Calculated results with some random noise added

When a nearest-neighbor pair of phosphorus on the silicon site and a P_Si substitution in hafnon (HfSiO4) is calculated with approximate HSE06 (remark: some electrons of P_Si–P_Si(-6) may be the host's own; P_Si–P_Si(-6) may not be converged; the host may rearrange around P_Si–P_Si(-6); some electrons of P_Si(-5) may be the host's own; P_Si(-5) may not be converged), the complex binding energy with E_F at the conduction band's bottom is -2.45 eV.
We ran approximate HSE06 on C on N's site next to Y on Al's site in wurtzite AlN (remark: C_N–Y_Al(+4) may not be converged) and found that its transition level above valence band (+4/+3) is -0.27 eV.
When Ti on Hf's site next to Y on Hf's site in HfO2 (Pca21) is calculated with approximate HSE06, the reaction energy gain for Ti_Hf(-1) + Y_Hf(-1) → Ti_Hf–Y_Hf(-2) is -0.04 eV.
When B replacing a C atom paired with Ge in place of one Si atom in 4H-SiC (P63mc) is calculated with approximate HSE06, the ε(+1/0) referenced to the valence band edge is 0.36 eV.
When substitutional Ca on the La sublattice next to interstitial H in rhombohedral LaAlO3 is calculated with approximate HSE06, the binding energy (positive if they attract) (Ca_La(-1) + H_i(+1) → Ca_La–H_i(0)) is 0.26 eV.
When the W monovacancy and substitutional P on the Se site on neighbouring sites in 2H-WSe2 (P63/mmc) is calculated with approximate HSE06 (remark: P_Se–v_W(0) can rearrange into a lower defect; P_Se–v_W can rearrange into a lower defect), the E(0/-1) − E_VBM is 0.31 eV.
When substitutional Ge on the Al sublattice next to N substituting for O in α-Al2O3 (R-3c) is calculated with approximate HSE06 (remark: Ge_Al–N_O(+4) may not be converged), the defect-pair binding energy for Ge_Al(+1) + N_O(+3) → Ge_Al–N_O(+4) is -1.1 eV.
When the V_In-H_i complex in bixbyite In2O3 is calculated with approximate HSE06 (remark: the host may rearrange around v_In–H_i(+1)), the ε(+1/-2) above the valence band maximum is 1.14 eV.